Machine-learning estimates, not calculations

Formula, Theory, Remark, Work of separation [J m-2]
trigonal Ti2O(0001)/orthorhombic HfSi2(010), surrogate r²SCAN+rVV10, -, 5.09
orthorhombic NiSi(111)/hexagonal Mg(10-10), surrogate r²SCAN+rVV10, -, 2.59
hexagonal ZrB2(11-20)/orthorhombic PdGe(101), surrogate r²SCAN+rVV10, -, 3.2
Ba(110) on WC-ended W2C(110) (ζ-Fe2N structure), surrogate r²SCAN+rVV10, "this method has passed no lab check, and failed one on pairs that react", 2.2
cementite-type Cr3C(001)/orthorhombic Cu3Sn(001), surrogate r²SCAN+rVV10, -, 3.61
orthorhombic NbB(001)/hexagonal LaSeF(0001), surrogate r²SCAN+rVV10, this method failed a lab check: work of separation, 1.52
I-4 Ni3P(100) on C2/m Sc2Si2O7(010), surrogate r²SCAN+rVV10, this method failed a lab check: work of separation, 1.17
orthorhombic Ti3B4(001)/cubic ScPdSb(110), surrogate r²SCAN+rVV10, this method failed a lab check: work of separation, 2.39
Pm-3m Fe4N(100) on Fm-3m LaSe(100), surrogate r²SCAN+rVV10, -, 1.9
cubic GaAs(100)/cubic Ge(100), surrogate r²SCAN+rVV10, -, 1.84
I4/mcm Ta2B(001) on P4mm BaTiO3(100), surrogate r²SCAN+rVV10, this method failed a lab check: work of separation, 3.45
Pnma Ir2Si(100) on R-3m Ba3Nb2O8(01-12), surrogate r²SCAN+rVV10, this method failed a lab check: work of separation, 1.23